Compound & Symmetry & Functional & Cohesive energy [eV/atom] \\
\hline
CuBaS$_4$ (copper barium sulfide) & #81 & ML-r2SCAN+rVV10 & 4.04 \\
Ti4Zn2In2IrC3 & P-6m2 & ML-r²SCAN & 5.30 \\
full-Heusler Ru$_2$VSi & - & ML-r²SCAN & 6.15 \\
Tl$_6$Ge$_2$O$_7$ & #147 & ML-r²SCAN & 3.95 \\
intermetallic LaAuGa & #189 & ML-r²SCAN & 4.22 \\
Mg$_3$GaN$_3$ (magnesium gallium nitride) & #46 & ML-r²SCAN & 3.92 \\
MgRu$_3$Si$_2$ (magnesium ruthenium silicide) & #191 & ML-r²SCAN & 5.32 \\
FeCoTeS$_3$ & #124 & ML-r2SCAN+rVV10 & 3.86 \\